Calculated results with some random noise added

crystal; symmetry; system; functional; remark; result
m-hafnium oxide; -; Sn-N pair (Sn_Hf–N_i); approximate HSE06; N_i can rearrange into a lower defect; binding energy (positive if they attract) (Sn_Hf(0) + N_i(0) → Sn_Hf–N_i(0)) 0.01 eV
4H-silicon carbide; P63mc, No. 186; As-Cl pair (AsSi–ClC); approximate HSE06; -; transition level above valence band (+1/0) 2.77 eV